{"formula": "orthorhombic ThPt2B2", "sg": "No. 70", "xc": "ML-r²SCAN", "elastic constant C33 [GPa]": 284}
{"formula": "monoclinic CsSn2PbBr4Cl5", "sg": "No. 8", "xc": "ML-r2SCAN+rVV10", "ρ [g/cm^3]": 4.02}
{"formula": "rhombohedral Hf3VZn8", "sg": "No. 160", "xc": "ML-r²SCAN", "fractional change in magnetic moment per fractional change in volume": 0.87}
{"formula": "tetragonal Mg5CuGa4", "sg": "No. 123", "xc": "ML-r²SCAN", "imaginary part of the dielectric function at 633 nm": 7.8}
{"formula": "hexagonal Pd6Sb2P", "sg": "No. 189", "xc": "ML-r²SCAN", "SOC-corrected cohesive energy [eV/atom]": 4.09}
{"formula": "ScCo2Ni", "sg": "Cmmm", "xc": "ML-r²SCAN", "degree of spin polarization of the current [%]": 34}
{"formula": "tetragonal Ca2Pt4IrSn3", "sg": "No. 115", "xc": "ML-r²SCAN", "lowest free-carrier plasma energy [eV]": 2.35}
{"formula": "trigonal Zr3Mn8Si", "sg": "No. 156", "xc": "ML-r²SCAN", "elastic constant C44 [GPa]": 65.3}
{"formula": "tetragonal TiRh2Zn5", "sg": "No. 139", "xc": "ML-r²SCAN", "lowest plasmon energy [eV]": 14.2}
{"formula": "orthorhombic BaMg2ZnO4", "sg": "No. 63", "xc": "ML-r²SCAN", "c-axis hole effective mass [m0]": 2.22}
{"formula": "orthorhombic KMgAlF6", "sg": "No. 74", "xc": "ML-r²SCAN", "hole density-of-states effective mass [m0]": 13.1}
{"formula": "Y2Fe4CuNb3", "sg": "P-4m2", "xc": "ML-r²SCAN", "Im ε_inter at ħω = 3 eV": 18.3}
{"formula": "monoclinic LuNbO4", "sg": "No. 12", "xc": "ML-r²SCAN", "estimated logarithmic volume derivative of the minimum direct bandgap [eV]": -0.84}
{"formula": "triclinic KReH2F8", "sg": "No. 2", "xc": "ML-r2SCAN+rVV10 shifted to the HSE06 gap", "long-wavelength Δn": 0.092}
{"formula": "tetragonal LaMg2In4Au2", "sg": "No. 139", "xc": "ML-r²SCAN", "maximum plasma frequency [eV]": 5.55}
{"formula": "Sc10Co5Si2Sn3O30", "sg": "P-1", "xc": "ML-r2SCAN+U", "vibrational contribution to the free energy at 298 K [meV/atom]": 49}
{"formula": "tetragonal Sr2ZnN2 (110)/orthorhombic BaSiO3 (001)", "xc": "ML-r2SCAN+rVV10", "interface dipole potential [eV]": 0.50}
{"formula": "cubic TaFe2Co", "sg": "No. 216", "xc": "ML-r²SCAN", "P(EF) [%]": 25}
{"formula": "Ti2Zr2C3", "sg": "C2/m", "xc": "ML-r²SCAN", "magnetic moment [μB/atom]": 0.000}
{"formula": "monoclinic Sn3O2F2", "sg": "No. 15", "xc": "ML-r2SCAN+rVV10", "estimated Eg (direct) [eV]": 2.27}
{"formula": "tetragonal Ca3MoAu12", "sg": "No. 123", "xc": "ML-r²SCAN", "cell volume per atom [A^3/atom]": 19.2}
{"formula": "orthorhombic Mn2ZrAl", "sg": "No. 25", "xc": "ML-r²SCAN", "lowest free-carrier plasma energy [eV]": 1.55}
{"formula": "monoclinic AgMn2S4", "sg": "No. 10", "xc": "ML-r2SCAN+rVV10", "Im ε_inter at ħω = 0.75 eV": 9.6}
{"formula": "orthorhombic Rb3Cs5Br8", "sg": "No. 62", "xc": "ML-r2SCAN+rVV10", "c-axis hole effective mass [m0]": 4.9}